## In2 Ir9 Sr3 (Immm)
ML-r2SCAN results
imaginary part of the interband dielectric function at 1 eV: 41.8

## Sn8Al2S (C2/m)
ML-r2SCAN results
imaginary part of the interband dielectric function at 1 eV: 29.1

## Li1 Nb3 P5 Ta2 (Cmmm)
ML-r2SCAN results
imaginary part of the interband dielectric function at 1 eV: 30.8

## Rh6 Sn1 Zn1 (P4/mmm)
ML-r2SCAN results
imaginary part of the interband dielectric function at 1 eV: 60

## Al3 Ge2 Hf4 Zn3 (P4/mmm)
ML-r2SCAN results
imaginary part of the interband dielectric function at 1 eV: 35.1

## GdPd2Zn3 (P6/mmm)
ML-r2SCAN results
imaginary part of the interband dielectric function at 1 eV: 26.3

## Hf2NbNi2Zn2 (R-3m)
ML-r2SCAN results
imaginary part of the interband dielectric function at 1 eV: 39.1

## Ga2 Mg1 Pd2 Sr1 (P-3m1)
ML-r2SCAN results
imaginary part of the interband dielectric function at 1 eV: 20.4

## Co12 Os3 Ru1 (Fmm2)
ML-r2SCAN results
imaginary part of the interband dielectric function at 1 eV: 52.2

## Ca4 Ga1 Zn3 (Pmm2)
ML-r2SCAN results
imaginary part of the interband dielectric function at 1 eV: 25.7

## Mg13 Y3 (Amm2)
ML-r2SCAN results
imaginary part of the interband dielectric function at 1 eV: 47.5

## Na3 Sb2 Sc6 Te16 (Cm)
ML-r2SCAN results
imaginary part of the interband dielectric function at 1 eV: 5.34

## Au2 Sb1 Sn1 (P2_1/m)
ML-r2SCAN results
imaginary part of the interband dielectric function at 1 eV: 50.1

## Ag1 C1 Ir1 Sc2 (P4/mmm)
ML-r2SCAN results
imaginary part of the interband dielectric function at 1 eV: 26.8

## Bi4 Pt1 Rh3 Sr2 (P-4m2)
ML-r2SCAN results
imaginary part of the interband dielectric function at 1 eV: 28.4

## Ag2 La11 Pt3 Sb1 (P-3m1)
ML-r2SCAN results
imaginary part of the interband dielectric function at 1 eV: 40.7

## Ba6 Cu1 Ir2 Mg11 Sn8 (R3m)
ML-r2SCAN results
imaginary part of the interband dielectric function at 1 eV: 16.6

## Al1 Ni6 Pd5 (R-3)
ML-r2SCAN results
imaginary part of the interband dielectric function at 1 eV: 43.5

## Al1 Sb3 Zr2 (P-4m2)
ML-r2SCAN results
imaginary part of the interband dielectric function at 1 eV: 17.0

## B2 C1 Pd2 Sr1 (I4/mmm)
ML-r2SCAN results
imaginary part of the interband dielectric function at 1 eV: 12.2

## Ag2 Br9 Pd1 Rb3 (P-3m1)
ML-r2SCAN+rVV10 results
imaginary part of the interband dielectric function at 1 eV: 12.2

## Al5 Hf6 N5 Sc5 Ta4 (P-3m1)
ML-r2SCAN results
imaginary part of the interband dielectric function at 1 eV: 33.6

## Ba8In2Ga (C2/m)
ML-r2SCAN results
imaginary part of the interband dielectric function at 1 eV: 25.8

## Ag12 Ca14 Ga21 Mg6 Zn1 (P4/mmm)
ML-r2SCAN results
imaginary part of the interband dielectric function at 1 eV: 37.5

## Ca1 Mg3 Zn1 (P2_1/m)
ML-r2SCAN results
imaginary part of the interband dielectric function at 1 eV: 43.5

## Ni1 Se2 V1 (P2_1/c)
ML-r2SCAN+rVV10 results
imaginary part of the interband dielectric function at 1 eV: 13.9

## Ir3 Ti1 (P6_3/mmc)
ML-r2SCAN results
imaginary part of the interband dielectric function at 1 eV: 31.6

## Ba2 Cu6 Ga1 Pt1 (R-3m)
ML-r2SCAN results
imaginary part of the interband dielectric function at 1 eV: 33.3

## TiMn25Al2Cu6Rh2 (P4/mmm)
ML-r2SCAN results
imaginary part of the interband dielectric function at 1 eV: 34.9

## tantalum monoboride (TaB) (Cmcm)
ML-r2SCAN results
imaginary part of the interband dielectric function at 1 eV: 31.2

## Al1 Fe2 Ge1 Ru4 (R-3m)
ML-r2SCAN results
imaginary part of the interband dielectric function at 1 eV: 21.8

## Bi4 Ca3 Se4 U1 (P4/nmm)
ML-r2SCAN+rVV10 results
imaginary part of the interband dielectric function at 1 eV: 9.0